Estimated by a model fitted to DFT

| Crystal | Functional | Remark | Interfacial work of separation [J m⁻²] |
|---|---|---|---|
| Ag(100)/TaSb2(20-1) interface | estimated r2SCAN+rVV10 | - | 1.55 |
| Au(110)/BaZnO2(10-10) interface | estimated r2SCAN+rVV10 | this method failed a lab check: work of separation | 1.22 |
| Pd(111) coating on LaPO4(001) | estimated r2SCAN+rVV10 | this method failed a lab check: a work of adhesion's change between two substrates | 0.9 |
| LaOS(201)/LaYO3(100) interface | estimated r2SCAN+rVV10 | - | 1.23 |
| PdGe(101)/Sb2Te2Se(0001) interface | estimated r2SCAN+rVV10 | this method failed a lab check: work of separation | 0.85 |
| 1T'-MoTe2(001)/PdCoO2(01-12) interface | estimated r2SCAN+rVV10 | - | 0.69 |
| Fm-3m TiN(100) on R-3m KPrS2(10-14) | estimated r2SCAN+rVV10 | this method failed a lab check: work of separation | 0.62 |
| W(110) coating on Si-ended RuSi(111) | estimated r2SCAN+rVV10 | this method has passed no lab check, and failed one on pairs that react | 4.38 |
| HfN(100)/CaF2(111) interface | estimated r2SCAN+rVV10 | this method failed a lab check: work of separation | 1.11 |
| WC(10-11)/CuGaSe2(110) interface | estimated r2SCAN+rVV10 | this method failed a lab check: work of separation | 2.17 |
| Co2FeSi(110)/InGaN2(100) [wurtzite (11-20)] interface | estimated r2SCAN+rVV10 | this method failed a lab check: work of separation | 2.75 |
| Hf2N2S(0001)/BaS(100) interface | estimated r2SCAN+rVV10 | - | 0.76 |
| P4/mmm MnIr(112) on P63/mmc MnSb(10-10) | estimated r2SCAN+rVV10 | - | 2.67 |
| SrPd5(0001)/PdCu3(111) interface | estimated r2SCAN+rVV10 | - | 3.45 |
| PdGe(101)/ZrNi3(0001) interface | estimated r2SCAN+rVV10 | - | 3.41 |
| WTe2(001)/TiS3(10-1) interface | estimated r2SCAN+rVV10 | this method failed a lab check: work of separation | 0.31 |